Machine-learning estimates, not calculations

We ran ML-predicted r2SCAN+rVV10 on RbNdSe<sub>2</sub>(10-14) on Mg<sub>2</sub>Ge(110) and found that its work of separation is 0.8 J/m². We ran ML-predicted r2SCAN+rVV10 on Ga<sub>2</sub>Te<sub>5</sub>(100) on Sr<sub>2</sub>NI(0001) and found that its work of separation is 0.5 J/m².